These calculated values have been blurred a little, so none is exact.

Estimated E_seg (relative to bulk Si0.5Ge0.5) for an interfacial Be_Ge or Be_Si defect in the Si0.5Ge0.5/Si(111) heterostructure (sheet concentration of 1.95×10¹⁴ atoms/cm²) (remark: the alloy is an ordered stand-in) (approximate r2SCAN meta-GGA): 0.1 eV.
Approximate HSE06 hybrid DFT puts the E_seg (relative to bulk GaAs) for O in place of As at the interface of Al0.25Ga0.75As on GaAs(001) (1.56×10¹⁴ per cm²) at about -0.54 eV.
We consider germanium sitting on aluminum or gallium sites where the Al0.25Ga0.75As layer meets the underlying GaAs(001) (sheet concentration of 0.78×10¹⁴ atoms/cm²), for which the approximate r2SCAN meta-GGA E_seg (relative to bulk Al0.25Ga0.75As) is about -0.04 eV.
The approximate r2SCAN meta-GGA functional places the impurity energy at the interface relative to the Si interior for In in place of Ge or Si at the interface of Si0.5Ge0.5 on Si(111) (0.65×10¹⁴ per cm²) (remark: the alloy is an ordered stand-in) at about -0.2 eV.
For the impurity energy at the interface relative to the Si interior for In substituting for Ge or Si at the Si/Si0.75Ge0.25(001) interface (sheet concentration of 1.66×10¹⁴ atoms/cm²) (remark: the alloy is an ordered stand-in), the approximate HSE06 hybrid DFT value is -0.18 eV.
In the case of Li as an interstitial at the interface of GaAs on Ge(110) (1.46×10¹⁴ per cm²), the E_seg (relative to bulk GaAs) from approximate HSE06 hybrid DFT is -0.12 eV.
In this work, the E_seg (relative to bulk Si0.75Ge0.25) for Cu as an interstitial at the interface of Si0.75Ge0.25 on Si(110) (1.19×10¹⁴ per cm²) (remark: the alloy is an ordered stand-in) at the approximate r2SCAN meta-GGA level is -0.1 eV.
With the approximate r2SCAN meta-GGA functional, the impurity energy at the interface relative to the Si interior for an interfacial Sb_Ge or Sb_Si defect in the Si0.5Ge0.5/Si(110) heterostructure (sheet concentration of 0.6×10¹⁴ atoms/cm²) (remark: the alloy is an ordered stand-in) works out to about 0.04 eV.
System: B_Ge at the GaAs/Ge(001) heterointerface (sheet concentration of 1.55×10¹⁴ atoms/cm²); functional: approximate r2SCAN meta-GGA; impurity energy at the interface relative to the Ge interior: -0.04 eV.
This section concerns an interfacial Se_Ge or Se_Si defect in the Si0.5Ge0.5/Si(001) heterostructure (sheet concentration of 1.69×10¹⁴ atoms/cm²) (remark: the alloy is an ordered stand-in), whose impurity energy at the interface relative to the Si interior in approximate r2SCAN meta-GGA is about -0.02 eV.
Next is substitutional As on Ge or Si sites at the Ge/Si0.25Ge0.75(001) interface (sheet concentration of 1.59×10¹⁴ atoms/cm²) (remark: the alloy is an ordered stand-in), where approximate r2SCAN meta-GGA puts the impurity energy at the interface relative to the Ge interior at about -0.07 eV.
Q: What is the approximate r2SCAN meta-GGA E_seg (relative to bulk Si0.5Ge0.5) for Ga in place of Ge or Si at the interface of Si0.5Ge0.5 on Si(001) (1.69×10¹⁴ per cm²) (remark: the alloy is an ordered stand-in)? A: about 0.10 eV.
The predicted impurity energy at the interface relative to the Ge interior for Sb substituting for Ge or Si at the Ge/Si(001) heterointerface (sheet concentration of 0.84×10¹⁴ atoms/cm²), using approximate r2SCAN meta-GGA, is -0.04 eV.
For Sn in place of Ga or In at the interface of In0.5Ga0.5As on InP(001) (1.43×10¹⁴ per cm²), the E_seg (relative to bulk InP) expected from approximate HSE06 hybrid DFT is -0.25 eV.
The impurity energy at the interface relative to the Si interior obtained with approximate HSE06 hybrid DFT for Te substituting for Ge or Si at the Ge/Si(001) heterointerface (sheet concentration of 1.69×10¹⁴ atoms/cm²) is 0.07 eV.
For Se substituting for Ge or Si at the Si/Si0.75Ge0.25(001) interface (sheet concentration of 1.66×10¹⁴ atoms/cm²) (remark: the alloy is an ordered stand-in), the impurity energy at the interface relative to the Si interior expected from approximate r2SCAN meta-GGA is about -0.07 eV.
For reference, the approximate HSE06 hybrid DFT E_seg (relative to bulk Si0.75Ge0.25) for an interfacial As_Ge or As_Si defect in the Si0.75Ge0.25/Si(110) heterostructure (sheet concentration of 1.19×10¹⁴ atoms/cm²) (remark: the alloy is an ordered stand-in) is 0.00 eV.
With the approximate r2SCAN meta-GGA functional, the E_seg (relative to bulk In0.5Ga0.5P) for an interfacial Si impurity occupying the Al, Ga or In site in the In0.5Al0.5P-on-In0.5Ga0.5P(001) heterostructure (sheet concentration of 1.55×10¹⁴ atoms/cm²) works out to about -0.1 eV.
